Estimates from a network trained on simulations.

Crystal  Theory  Remark  Φ$_{Bn}$ [eV]
monolayer WS2 on Nb(100)  ML-r²SCAN+rVV10 with HSE06 band edges  this method failed a lab check  0.7